According to ML-r²SCAN, a neutral missing Ag atom in Ag10Pt3SF25 [P42/mbc] (Ag-rich conditions) has a defect formation energy of 0.59 eV.